{"formula": "monolayer Bi2Se3 on Ag(111)", "xc": "ML-r2SCAN+rVV10 with HSE06 band edges", "remark": "this method failed a lab check", "Schottky barrier Φ_n [eV]": -0.89}
{"formula": "Cr(110)/phosphorene monolayer junction", "xc": "ML-r2SCAN+rVV10 with HSE06 band edges", "remark": "this method failed a lab check", "Schottky barrier Φ_n [eV]": 0.63}
{"formula": "Rh(111)/WSSe monolayer (S side down) junction", "xc": "ML-r2SCAN+rVV10 with HSE06 band edges", "remark": "this method failed a lab check", "Schottky barrier Φ_n [eV]": 0.80}
{"formula": "Cr(110)/Sb2Te3 monolayer junction", "xc": "ML-r2SCAN+rVV10 with HSE06 band edges", "remark": "this method failed a lab check", "Schottky barrier Φ_n [eV]": -0.23}
{"formula": "1T-TaSe2/PbI2 monolayer junction", "xc": "ML-r2SCAN+rVV10 with HSE06 band edges", "remark": "this method failed a lab check", "Schottky barrier Φ_n [eV]": 0.73}
{"formula": "monolayer TiS3 on Ti2CCl2", "xc": "ML-r2SCAN+rVV10 with HSE06 band edges", "remark": "this method failed a lab check", "Schottky barrier Φ_n [eV]": 0.33}
{"formula": "Rh(110)/GaTe monolayer junction", "xc": "ML-r2SCAN+rVV10 with HSE06 band edges", "remark": "this method failed a lab check", "Schottky barrier Φ_n [eV]": 0.86}
{"formula": "Au(111)/Bi2Te3 monolayer junction", "xc": "ML-r2SCAN+rVV10 with HSE06 band edges", "remark": "this method failed a lab check", "Schottky barrier Φ_n [eV]": -0.60}
{"formula": "TiN(100)/PdSe2 monolayer junction", "xc": "ML-r2SCAN+rVV10 with HSE06 band edges", "remark": "this method failed a lab check", "Schottky barrier Φ_n [eV]": 0.66}
{"formula": "As(0001)/MoS2 monolayer junction", "xc": "ML-r2SCAN+rVV10 with HSE06 band edges", "remark": "this method failed a lab check", "Schottky barrier Φ_n [eV]": 0.28}
{"formula": "Ti(10-11)/GaTe monolayer junction", "xc": "ML-r2SCAN+rVV10 with HSE06 band edges", "remark": "this method failed a lab check", "Schottky barrier Φ_n [eV]": 0.97}
{"formula": "Ru(10-11)/WSSe monolayer (S side down) junction", "xc": "ML-r2SCAN+rVV10 with HSE06 band edges", "remark": "this method failed a lab check", "Schottky barrier Φ_n [eV]": 0.74}
{"formula": "monolayer WSe2 on 1T-TaS2", "xc": "ML-r2SCAN+rVV10 with HSE06 band edges", "remark": "this method failed a lab check", "Schottky barrier Φ_n [eV]": 1.54}
{"formula": "Ca2N/InSe monolayer junction", "xc": "ML-r2SCAN+rVV10 with HSE06 band edges", "remark": "this method failed a lab check", "Schottky barrier Φ_n [eV]": 0.37}
{"formula": "monolayer SnSe2 on TiSe2", "xc": "ML-r2SCAN+rVV10 with HSE06 band edges", "remark": "this method failed a lab check", "Schottky barrier Φ_n [eV]": 0.40}
{"formula": "PtTe/GaSe monolayer junction", "xc": "ML-r2SCAN+rVV10 with HSE06 band edges", "remark": "this method failed a lab check", "Schottky barrier Φ_n [eV]": 1.36}